# Approximate values from a learned model for possibly hypothetical materials (not calculations)

When bilayer InCl<sub>3</sub> is calculated with ML-r2SCAN+rVV10 (remark: this method failed a lab check), the work of separation W<sub>sep</sub> is 0.170 J/m^2.
When trigonal Te(10-10)/tetragonal Cu<sub>2</sub>HgGeS<sub>4</sub>(001) is calculated with ML-r2SCAN+rVV10 with HSE06 band edges, the VBO (Te − Cu<sub>2</sub>HgGeS<sub>4</sub>) is 0.43 eV.
When V/BeTe(110) is calculated with ML-r²SCAN, the specific interface energy γ<sub>i</sub> is 0.93 J/m^2.
We ran ML-r²SCAN on the (011) surface of Sc2Os in Pnma and found that its work function is 3.10 eV.
We ran ML-r²SCAN on AuScY<sub>2</sub>O in No. 1 and found that its bulk resistivity at room temperature is 108 μΩ cm.
We ran ML-r²SCAN on CaScZrN3 in C2/m and found that its bulk modulus is 183 GPa.
We ran ML-r²SCAN on SmTeO<sub>3</sub>Cl in No. 20 and found that its ε<sub>s</sub> is 12.0.
When the (102) surface of NdTiN2 in Pmmn is calculated with ML-r²SCAN, the work function is 2.86 eV.
We ran ML-r²SCAN on Sn<sub>2</sub>Cu<sub>3</sub>B<sub>7</sub>O<sub>14</sub> in No. 148 and found that its average linear thermal expansion coefficient at 300 K is 9.5 ×10⁻⁶ K⁻¹.
We ran ML-r2SCAN with HSE06 band edges on O-site N in CeO<sub>2</sub> in No. 225 (remark: further charges may be stable) and found that its (0/−) charge transition level above the VBM is 1.81 eV.
When cubic ZrN(100)/cubic MgSe<sub>2</sub>(100), lattice match 2 is calculated with ML-r2SCAN+rVV10 with HSE06 band edges (remark: this method failed a lab check), the n-type Schottky barrier height is 1.11 eV.
We ran ML-r²SCAN on NbZr deposited on ZrO<sub>2</sub> (remark: a learned potential made the glass) and found that its work of separation W<sub>sep</sub> without relaxation is 3.92 J/m^2.
We ran ML-r2SCAN+rVV10 on orthorhombic NiSi(111)/cubic VN(100), lattice match 2 (remark: this method failed a lab check) and found that its W<sub>sep</sub> is 2.17 J/m^2.
When C15 NdMg<sub>2</sub>(110)/monoclinic NbSb<sub>2</sub>(20-1) is calculated with ML-r2SCAN+rVV10 (remark: this method failed a lab check), the W<sub>sep</sub> is 2.22 J/m^2.
We ran ML-r²SCAN on Cd3Mn on amorphous Al2O3 (remark: a learned potential made the glass; this method failed a lab check) and found that its effective work function is 3.86 eV.
When amorphous Si<sub>0.94</sub>Sc<sub>0.06</sub>O<sub>1.64</sub>N<sub>0.22</sub> is calculated with ML-HSE (remark: a learned potential made the glass), the predicted energy gap including band tails is 4.91 eV.
When an isolated S impurity in Ti in No. 194 is calculated with ML-r²SCAN, the ΔH<sub>sol</sub> (elemental solute reference) is -1.33 eV.
We ran ML-r²SCAN on Cr<sub>2</sub>Cu<sub>5</sub>WSc<sub>2</sub> in No. 127 and found that its predicted bandgap energy is 0.00 eV.
We ran ML-r2SCAN+rVV10 on Pm-3m SrTiO3(100) on P213 RhSi(100), fit 2 (remark: this method failed a lab check) and found that its W<sub>sep</sub> is 1.45 J/m^2.
We ran ML-r2SCAN+rVV10 on amorphous Si<sub>0.69</sub>N<sub>0.21</sub>H<sub>0.1</sub> (mass density 2.608 g cm⁻³) (remark: a learned potential made the glass) and found that its energy of formation is -0.16 eV per atom.
When amorphous Si<sub>0.64</sub>B<sub>0.2</sub>Al<sub>0.16</sub>O<sub>1.32</sub>N<sub>0.33</sub> is calculated with ML-r2SCAN+rVV10 (remark: a learned potential made the glass), the energy of formation is -2.47 eV per atom.
When CoPbSi<sub>2</sub>(100) in No. 4 is calculated with ML-r²SCAN, the work function is 4.19 eV.
We ran ML-r2SCAN+rVV10 on the (001) surface of Na2CN2 in I4/mmm and found that its ionization potential (IP) is 3.66 eV.
We ran ML-r2SCAN+rVV10 on amorphous Te<sub>61</sub>Ag<sub>21</sub>Ti<sub>18</sub> (remark: a learned potential made the glass) and found that its energy of formation is -0.19 eV per atom.